Li5Hf3Co3Cu7Pd3Au3 (Pmmm) | ML-r2SCAN | interband ε2 (1.25 eV) 33
Na<sub>6</sub>Mg<sub>28</sub>Mn<sub>2</sub>Sb<sub>5</sub> (P2/m) | ML-r2SCAN | interband ε2 (1.25 eV) 34